Estimates from a network trained on simulations for materials that may not exist (not calculations):

[ML-r2SCAN with HSE06 band edges] zinc metatitanate (ZnTiO3) (R-3, #148), O-site N (remark: further charges may be stable): transition level above valence band (0/-1) = 1.78 eV
[ML-r2SCAN with HSE06 band edges] Ag2AlAsSe4 (I-4), Se on Al's site (remark: further charges may be stable): transition level above valence band (0/-1) = 0.55 eV